# Estimates from a network trained on simulations (not calculations)

β-(InxGa1−x)2O3 (x = 0.125)–β-(AlxIn1−x)2O3 (x = 0.75) heterointerface grown on β-Al0.25In0.25Ga1.5O3(−201) | an ML model of a dielectric-dependent hybrid + spin-orbit coupling (remark: this method failed a lab check) | conduction band offset of β-Al1.5In0.5O3 with respect to β-In0.25Ga1.75O3 1.04 eV
Co55Sc28Mo17 metallic glass | ML-r2SCAN (remark: a learned potential made the glass; the modulus is about 15% above a fully relaxed glass's) | elastic modulus (E) 107 GPa
GaSb3H4F16 (Imma) | ML-r2SCAN and r2SCAN+rVV10 | static relative permittivity 9.0
Ba2Zn3Si4 (C2/m), (20-1) facet | ML-RPBE | RPBE ΔE_ads(*O) -1.21 eV
Ni (111) in contact with CaWO4 (001) (scheelite type) | ML-r2SCAN+rVV10 (remark: this method failed a lab check) | work of separation (WoS) 0.82 J m-2
IrAg2Au8 (C2/m) | ML-r2SCAN | Drude plasma frequency 5.09 eV
Ba2Y3Ge2O8F5 (P-1) | ML-r2SCAN (remark: without LO-TO splitting) | top zone-centre optical mode 797 cm⁻¹
KMn3O8 (P21/m), (012) facet | an ML model of the study of adsorption in HSE06 (starting from r2SCAN's structures) | ΔE_ads(OH) at the HSE06 level 1.42 eV
Sn5Si11 (Cm) | ML-r2SCAN | average electron effective mass 0.33 m_e
Ag7RbAl7OsF32 (P1) | ML-HSE06 | estimated E_gap 2.61 eV
InMo4Ge (P42/mmc), (001) facet | ML-r2SCAN | work function φ 4.33 eV
Pb (111) in contact with Li2O (111) (antifluorite type) | ML-r2SCAN+rVV10 with HSE06 band edges | n-SBH 4.98 eV
barium triselenide (BaSe3) (P-421m), bromine at the selenium position | ML-r2SCAN+rVV10 with HSE06 band edges (remark: further charges may be stable) | charge-state transition level (+1/0) referenced to the VBM 0.78 eV
a-SiO2-La2O3-TiO2 (molar ratio 62:26.6:11.4) | ML-r2SCAN+rVV10 (remark: a learned potential made the glass) | ΔEf -3.39 eV per atom
RbYMn2Ge2Te8 (P-1) | ML-r2SCAN | ion-clamped dielectric constant (r²SCAN) 8.5
ErAs/InGaP2 (110) Schottky contact | ML-r2SCAN | interfacial energy 0.38 J m-2